# Output of a DFT surrogate

- EuHoZn6As4 (space group Pmmn): ML-DFT (r2SCAN) interband ε2 (1.25 eV) 6.8
- tetragonal CsKYb2Bi2 (space group P4mm): ML-hybrid DFT (HSE06) reflectance below the gap 0.192
- cubic In8GaAl7O24 (space group Pm-3m): ML-hybrid DFT (HSE06) refractive index 1.94
- tetragonal Zn3MnSe4 (space group I-42m): ML-r²SCAN+rVV10 cohesive energy 3.22 eV/atom